Calculated results with some random noise added

* anatase titania, hydrogen interstitial complexed with a titanium vacancy defect (H_{i}–Vac_{Ti}): approximate hybrid DFT (HSE06) (remark: the host may rearrange around v_Ti–H_i(+1)) transition level above valence band (+1/-3) 1.18 eV
* HfZrO4 (space group Pc), Sr on Hf's site next to a vacancy of O, an ordered alloy: approximate hybrid DFT (HSE06) transition level above valence band (-2/-4) 5.14 eV
* cubic scandia, oxygen vacancy defect complexed with silicon incorporated on the scandium sublattice (Vac_{O}–Si_{Sc}): approximate hybrid DFT (HSE06) transition level above valence band (+2/+1) 3.72 eV
* wurtzite gallium(III) nitride (space group P6_3mc, No. 186), silicon incorporated on the gallium sublattice complexed with calcium incorporated on the gallium sublattice (Si_{Ga}–Ca_{Ga}): approximate hybrid DFT (HSE06) transition level above valence band (+1/0) 0.36 eV